* Fe$_5$In$_2$ (010) in Ibam: ML-r²SCAN workfunction 4.37 eV
* TlCdVCl$_6$ in C2/c: ML-HSE06 predicted band gap E$_g$ 2.56 eV